# A fitted model's guesses for known or invented materials (not simulated directly)

Compound; Symmetry; Theory; Remark; Highest zone-center phonon [cm⁻¹]
Ca2Al2Ge3O11; Cmc21; ML-r²SCAN0; without LO-TO splitting; 965
MgAl2Zn2P2N2; P-1; ML-HSE; without LO-TO splitting; 691